# Properties predicted by machine learning for known or invented materials (not first-principles results)

compound & symmetry & system & method & remark & result \\
\hline
In0.25Ga0.75As0.75Sb0.25/AlAs0.5P0.5 on AlAs0.25P0.75(001) & - & - & ML-HSE06 + spin-orbit coupling & this method failed a lab check & conduction-band offset (AlAs0.5P0.5 minus In0.25Ga0.75As0.75Sb0.25) -0.1 eV \\
a-Ta0.74Ba0.26O2.11 & - & - & ML-r2SCAN+rVV10 & a learned potential made the glass & density 7.1 g/cc \\
CrNi2Rh & I-4m2, No. 119 & - & ML-r2SCAN & - & shear modulus of elasticity 101 GPa \\
In(101)/Si3N4(10−10) (α-silicon nitride structure) & - & - & ML-r2SCAN+rVV10 & this method failed a lab check & ideal work of separation 1.5 J/m² \\
a-Si0.53Mg0.37Y0.1O1.58 & - & - & ML-r2SCAN & a learned potential made the glass & energy of formation per atom -3.0 eV per atom \\
NaBa4Sc2B8O18ICl2 & P42nm, No. 102 & - & ML-r2SCAN & - & electronic dielectric constant 3.0 \\
antifluorite dimagnesium carbide(1 0 0) surface & - & - & an ML model of the study of adsorption in HSE06 (starting from r2SCAN's structures) & - & Ead of O using HSE06 -0.4 eV \\
Nb(110)/SnO2(110) (rutile structure) & - & - & ML-r2SCAN+rVV10 with HSE06 band edges & - & n-type barrier height -0.5 eV \\
SbV3O9 & Cc, No. 9 & - & ML-HSE06 & - & estimated VBM–CBM gap 2.9 eV \\
GeS2 (germanium disulfide) & I-42d, No. 122 & (1 0 1) surface plane & ML-r2SCAN+rVV10 & - & VBM depth below vacuum 6.3 eV \\
Ca20MgZnGa4Mo2 & P-4 & - & ML-r2SCAN & - & E_f -0.1 eV per atom \\
amorphous Sb40Ge17S30Se13 & - & - & ML-r2SCAN with HSE06's shift & a learned potential made the glass; this method failed a lab check & estimated Eg (Tauc) 0.7 eV \\
film of RhGa on BAs(110) & - & - & ML-r2SCAN with HSE06 band edges & this method failed a lab check & n-type barrier height 1.5 eV \\
RaWTeO5F2 & P21/c, No. 14 & - & ML-r2SCAN & without LO-TO splitting & highest-frequency Γ mode without LO–TO splitting 932 1/cm \\
Ti8NiBi2 & C2/m & - & ML-r2SCAN & - & free-carrier plasma frequency 1.3 eV \\
a-W0.4Hf0.32Zn0.28O2.12 & - & - & ML-r2SCAN+rVV10 & a learned potential made the glass & modulus of elasticity 68 GPa \\
Ca5P8 & C2/m, No. 12 & - & ML-r2SCAN & - & isotopically pure average lattice thermal conductivity at room temperature (r2SCAN, BTE) 5 W m⁻¹ K⁻¹ \\
Hg0.375Cd0.625S0.5625Te0.4375–AlSb0.6875As0.3125 heterointerface, coherently strained to (001)-oriented GaP & - & - & ML-HSE06 + spin-orbit coupling & this method failed a lab check & conduction-band offset (AlAs0.3125Sb0.6875 minus Hg0.375Cd0.625S0.5625Te0.4375) 0.6 eV \\
InTi3Se6 & P-3m1 & - & ML-r2SCAN+rVV10 & - & estimated VBM–CBM gap 0.0 eV \\
BaCaSrSbP & Cmc21, No. 36 & - & ML-r2SCAN+rVV10 & - & effective mass of electrons 0.4 m₀ \\
CrIr4Zn3 & I4/mmm & (100) surface & ML-PBEsol & - & vacuum work function 5.1 eV \\
Nb12CuMo2 & Cmcm & (170) surface & ML-r2SCAN & - & surface energy 2.5 J/m² \\
Na(110)/TaN-terminated Ta2N(−12−11) (ε-Fe2N structure) & - & - & ML-r2SCAN+rVV10 & this method failed a lab check & ideal work of separation 1.2 J/m² \\
a-Al0.56Si0.41Ta0.03O1.735 & - & - & an ML model of a learned potential & - & density 2.7 g/cc \\